Estimates, from a fitted model

// BiCoSeO: ML-estimated v_T is 1.9 km s⁻¹